GaCd₇ in #225 was studied in ML-r2SCAN meta-GGA, where its reflectivity (450 nm) equals 86.0 %. Within ML-r2SCAN meta-GGA, Ga₂PdRhCa in #129 is found to have a plasmonic quality factor −ε_1/ε_2 at 633 nm of 0.68.